Approximate values from a learned model (not simulated directly)

When MgZnSe2 (P-4m2) is calculated with ML-DFT-r2SCAN, the r2SCAN high-frequency relative permittivity is 5.19.
When Li2PbGeS4 (I-42m, No. 121) is calculated with ML-DFT-r2SCAN, the electronic contribution to the dielectric constant is 6.68.
When LiRaCuF6 (P312) is calculated with ML-DFT-HSE06, the electronic contribution to the dielectric constant is 2.42.
We ran ML-HSEsol on CaAu4I3Br2 (C222_1, No. 20) and found that its electronic contribution to the dielectric constant is 4.89.
When Ba2Zn2O2TeS (P3m1, No. 156) is calculated with ML-DFT-r2SCAN, the electronic contribution to the dielectric constant is 5.00.
We ran ML-HSE06, on the structure from r²SCAN+U on RbAgNiF6 (F-43m, No. 216) and found that its electronic contribution to the dielectric constant is 4.16.
When In2AlAsP2 (Cc, No. 9) is calculated with ML-DFT-HSE06, the electronic contribution to the dielectric constant is 8.9.
When NaMg4Te4I (P213) is calculated with ML-DFT-HSE06, the electronic contribution to the dielectric constant is 4.63.
When beryllium carbonate (P4_122, No. 91) is calculated with ML-DFT-r2SCAN, the electronic contribution to the dielectric constant is 2.35.
When NaSi2Ge2Bi3O13 (Pbcm, No. 57) is calculated with ML-DFT-r2SCAN, the r2SCAN high-frequency relative permittivity is 3.72.
We ran ML-DFT-HSE06 on ordered In0.5Ga0.5F3 (R-3, No. 148) and found that its electronic contribution to the dielectric constant is 2.18.
We ran ML-DFT-HSE06 on Ni2Zn11O13 (C2/m, No. 12) and found that its electronic contribution to the dielectric constant is 4.38.
When BaSeO3 (Cc) is calculated with ML-DFT-r2SCAN, the electronic contribution to the dielectric constant is 3.30.
When sodium orthotantalate (Pnma, No. 62) is calculated with ML-DFT-r2SCAN, the r2SCAN high-frequency relative permittivity is 2.54.
When Sm2Sc2S3O3 (Cmcm) is calculated with ML-DFT-r2SCAN, the electronic contribution to the dielectric constant is 6.07.
We ran ML-DFT-r2SCAN on KLaH2RuC2N8 (Cm, No. 8) and found that its r2SCAN high-frequency relative permittivity is 4.26.